1. ZnIn2Ge3S8F56 (C2/m): ML-DFT-HSE06 estimated energy band gap 5.73 eV
2. C7H4Ag3O5P (P21/c), at 300 K: ML-DFT-r2SCAN phonon thermal conductivity of the isotopically pure crystal 0.87 W/m·K
3. Ba2AuAl3 (Fmmm): ML-DFT-r2SCAN bulk modulus B_0 39.4 GPa
4. spinel Sc2ZnSe4: ML-DFT-HSE06 estimated energy band gap 0.89 eV
5. La3AlS6 (Cmc21): ML-DFT-r2SCAN high-frequency dielectric constant ε_∞ 5.48
6. Y6Ir5 (Immm), (001) surface: ML-r2SCAN+rVV10 surface energy per unit area 1.55 J/m²
7. Ba2NdY7Si8O30 (P-3): ML-DFT-r2SCAN shear modulus 60 GPa
8. magnesium hafnate (MgHfO3) (Pc), V_{Hf}: ML-DFT-HSE06 (remark: further charges may be stable) charge-state transition level (0/-) referenced to the VBM 1.63 eV
9. Lu2Co2Au (Immm): ML-DFT-r2SCAN estimated energy band gap 0.00 eV
10. BaCuZn4 (C2/m): ML-DFT-r2SCAN plasma frequency ω_p 4.25 eV
11. SrMg9Pd3 (C2/m): ML-DFT-r2SCAN plasma frequency ω_p 4.68 eV
12. cubic ZnTe(110)/cubic BaSnO3(110) interface: ML-r2SCAN+rVV10 with HSE06 band edges VBO (ZnTe − BaSnO3) 2.74 eV
13. Ca3HfGe2O9 (P21/c), Li_{Ca}: ML-DD-RSH-CAM (remark: further charges may be stable) charge-state transition level (+/0) referenced to the VBM 1.49 eV
14. NaAlS2 (R-3m), (10-14) surface: ML-DFT-r2SCAN ionization potential 5.64 eV
15. BL HfNBr (SG #59): ML-r2SCAN+rVV10 (remark: this method failed a lab check) work of separation W_sep 0.254 J/m²
16. Li4ClF3 (Pmmn): ML-DFT-r2SCAN valence-band hole effective mass 3.22 m_0
17. Cs2Ni3PdF12 (R-3m): ML-r2SCAN+U estimated energy band gap 1.59 eV
18. Cu2CdSiTeSe3 (Cm): an ML model of an optimally tuned hybrid with spin-orbit coupling estimated energy band gap 1.43 eV
19. SrMg4Cu (Pmma): ML-DFT-r2SCAN (remark: without LO-TO splitting) top zone-centre optical mode 289 cm-1
20. CsKMg4Cd4As6 (P3): ML-DFT-r2SCAN (remark: without LO-TO splitting) top zone-centre optical mode 277 cm-1
21. Sc3Hf3Fe4Ir2 (P4/mmm): ML-DFT-r2SCAN Drude plasma frequency calculated with r2SCAN 3.50 eV
22. Sc2InSbO7 (Imma): ML-DFT-r2SCAN static ε_r 24.9
23. Zr4Pb7O22 (P-1), O migration by the vacancy mechanism, charge: -2, path: the easiest: ML-r2SCAN on a learned potential's paths E_m 0.83 eV
24. CaMgP2Se6 bilayer: ML-r2SCAN+rVV10 (remark: this method failed a lab check) work of separation W_sep 0.222 J/m²
25. amorphous H39C29Y13O19 at 2.289 g/cm³: ML-r2SCAN+rVV10 (remark: a learned potential made the glass) energy of formation from the elements -1.07 eV per atom
26. (11-20) MgRh3Si7 surface (R3): ML-DFT-r2SCAN E_vac − E_F 4.53 eV
27. InZn on a-ZrO2: ML-DFT-r2SCAN (remark: a learned potential made the glass; this method failed a lab check) WF_eff 3.94 eV
28. In0.1875Ga0.8125Sb/AlAs0.1875Sb0.8125 on GaSb(001): ML-HSE06 + spin-orbit coupling (remark: this method failed a lab check) CBO (AlAs0.1875Sb0.8125 − In0.1875Ga0.8125Sb) 0.44 eV
29. Pt3Sb on amorphous SiO2: ML-DFT-r2SCAN (remark: a learned potential made the glass) ideal work of separation with unrelaxed surfaces 0.04 J/m²
30. Pb2AuI7 (P-1): ML-r2SCAN+rVV10 estimated energy band gap 0.94 eV
31. copper gallium telluride (CuGaTe2) (I-42d), Sb_{Cu}: ML-r2SCAN+rVV10 with HSE06 band edges (remark: further charges may be stable) charge-state transition level (+/0) referenced to the VBM 0.67 eV
32. Cs4Sb3PS12 (R-3c): ML-r2SCAN+rVV10 estimated energy band gap 1.59 eV